Calculated results with some random noise added

approximate HSE06 run on wurtzite GaN, complex of In substituting for Ga and a Mn atom occupying a Ga site finished: transition level below conduction band (+2/+1) = 2.32 eV
approximate HSE06 run on monoclinic ZrO2, magnesium replacing a zirconium atom next to an yttrium atom occupying a zirconium site (remark: the host may rearrange around Mg_Zr–Y_Zr(+1)) finished: transition level below conduction band (+1/0) = 4.94 eV
approximate HSE06 run on β-Ga2O3, nearest-neighbour pair of S at a site normally held by O and Zn substituting for Ga (remark: S_O–Zn_Ga(+5) can rearrange into a lower defect; S_O–Zn_Ga(+5) has rearranged away from the named sites; S_O–Zn_Ga(+5) may not be converged; the host may rearrange around S_O–Zn_Ga(+5)) finished: distance of the +5/+3 level below the conduction band = 2.55 eV
approximate HSE06 run on hafnon, HfSiO4, Ti at a site normally held by Hf and Al substituting for Si on neighbouring sites finished: -1/-2 transition level relative to the CBM (downward) = 2.71 eV
approximate HSE06 run on monoclinic HfO2 (space group P21/c), F_O substitutional defect immediately neighbouring the Lu-on-Hf substitution (remark: at or just beyond a band edge in HSE06) finished: energy of the -1/-2 transition below the conduction band bottom = -0.06 eV
approximate HSE06 run on cubic GaAs, single In atom replacing Ga adjacent to a vacancy left by a missing Ga atom (remark: In_Ga–v_Ga can rearrange into a lower defect) finished: depth of the 0/-1 level below the CBM = 0.87 eV
approximate HSE06 run on 4H-SiC, As on Si's site next to Mg on Si's site finished: charge transition level (+1/0) below the conduction band minimum = 2.32 eV
approximate HSE06 run on cubic Sc2O3 (space group Ia-3), vacant O site finished: +1/0 thermodynamic level below the CBM = 1.13 eV
approximate HSE06 run on diamond, nearest-neighbor pair of a P_C substitution and As at a C site (remark: As_C–P_C(0) has rearranged away from the named sites; the host may rearrange around As_C–P_C(0); As_C–P_C(-1) has rearranged away from the named sites; the host may rearrange around As_C–P_C(-1)) finished: CBM-referenced depth of ε(0/-1) = 1.37 eV
approximate HSE06 run on rutile SnO2, single Al atom replacing Sn directly beside the Al-on-Sn substitution finished: 0/-1 level below the conduction band minimum = 2.41 eV
approximate HSE06 run on HfZrO4 (space group Pc), substitutional C on the O sublattice paired with Mg replacing a Hf atom, an ordered alloy (remark: the host may rearrange around C_O–Mg_Hf(+4); C_O–Mg_Hf(+4) may not be converged) finished: +4/+2 thermodynamic level below the CBM = 3 eV
approximate HSE06 run on quartz-type GeO2, sulfur on the oxygen site (remark: the host may rearrange around S_O(+2)) finished: distance of the +2/+1 level below the conduction band = 4.28 eV
approximate HSE06 run on CaF2 (space group Fm-3m), H interstitial beside substitutional O on the F sublattice finished: energy of the +1/0 transition below the conduction band bottom = 7.28 eV
approximate HSE06 run on rhombohedral LaAlO3 (space group R-3c), vacant O site next to a V_O vacancy finished: +1/0 level below the conduction band minimum = 1.85 eV
approximate HSE06 run on alpha-quartz SiO2 (space group P3221), 1NN complex of the V_Si defect with a single Sn atom replacing Si (remark: Sn_Si–v_Si(-1) can rearrange into a lower defect; Sn_Si–v_Si(-2) can rearrange into a lower defect; Sn_Si–v_Si(-2) may not be converged; Sn_Si–v_Si can rearrange into a lower defect) finished: CBM-referenced depth of ε(-1/-2) = 2.75 eV
approximate HSE06 run on α-Al2O3, Ge on the Al sublattice in the first coordination shell of the Ti-on-Al substitution finished: energy of the -1/-2 transition below the conduction band bottom = 0.66 eV
approximate HSE06 run on ZrSiO4 (space group I41/amd), vacant silicon site (remark: the host may rearrange around v_Si(-1); v_Si can rearrange into a lower defect) finished: -1/-4 transition level relative to the CBM (downward) = 3.08 eV